Estimated by a model fitted to DFT

Task: estimate the ML-predicted r2SCAN+rVV10 result for Pd(110) [Fm-3m]/RbBr(110) [Fm-3m] (remark: this method failed a lab check: work of separation).
Answer: interface separation energy 0.71 J/m2

Task: estimate the ML-predicted r2SCAN+rVV10 result for Pnnm CaBr2(010) on R-3m RbLaSe2(10-14).
Answer: interface separation energy 0.39 J/m2

Task: estimate the ML-predicted r2SCAN+rVV10 result for NdTe(100) [Fm-3m]/Cu3Au(111) [Pm-3m].
Answer: interface separation energy 1.52 J/m2

Task: estimate the ML-predicted r2SCAN+rVV10 result for P6/mmm YCo5(0001) on P4/nmm ZrSiS(001).
Answer: interface separation energy 2.11 J/m2

Q: What does ML-predicted r2SCAN+rVV10 give for Sr4P2O(001) [I4/mmm]/AgTaF6(110) [P4_2/mcm]?
A: The interface separation energy is 0.62 J/m2.

Task: estimate the ML-predicted r2SCAN+rVV10 result for CrO2(110) [P4_2/mnm]/CuSbS2(001) [Pnma] (remark: this method failed a lab check: work of separation).
Answer: interface separation energy 1.03 J/m2

Q: What does ML-predicted r2SCAN+rVV10 give for Tc(10-10) [P6_3/mmc]/ZnO(11-20) [P6_3mc] (remark: this method failed a lab check: work of separation)?
A: The interface separation energy is 2.11 J/m2.

Task: estimate the ML-predicted r2SCAN+rVV10 result for C2/m NbSb2(10-1) on Fm-3m LaBi(100).
Answer: interface separation energy 0.8 J/m2

Q: What does ML-predicted r2SCAN+rVV10 give for Pd20Te7(01-12) [R-3]/CoB(110) [Pnma]?
A: The interface separation energy is 3.3 J/m2.

Q: What does ML-predicted r2SCAN+rVV10 give for Ba2PdF6(100) [Cmce]/CuCrO2(1-102) [R-3m]?
A: The interface separation energy is 1.57 J/m2.

Task: estimate the ML-predicted r2SCAN+rVV10 result for YP(100) [Fm-3m]/TiAl(110) [P4/mmm].
Answer: interface separation energy 2.14 J/m2

Task: estimate the ML-predicted r2SCAN+rVV10 result for Cmcm Zr3AlN(010) on Fm-3m TaC(100).
Answer: interface separation energy 3.44 J/m2

Task: estimate the ML-predicted r2SCAN+rVV10 result for Fm-3m GdSb(100) on Pn-3m Cu2O(110) (remark: this method failed a lab check: work of separation).
Answer: interface separation energy 1.8 J/m2

Task: estimate the ML-predicted r2SCAN+rVV10 result for YPt2(111) [Fd-3m]/Cd(0001) [P6_3/mmc].
Answer: interface separation energy 2.15 J/m2

Q: What does ML-predicted r2SCAN+rVV10 give for PdCu3(111) [Pm-3m]/CuInTe2(001) [I-42d] (remark: this method failed a lab check: work of separation)?
A: The interface separation energy is 1.74 J/m2.

Q: What does ML-predicted r2SCAN+rVV10 give for LuPd(100) [Pm-3m]/PtSn2(110) [Fm-3m]?
A: The interface separation energy is 2.59 J/m2.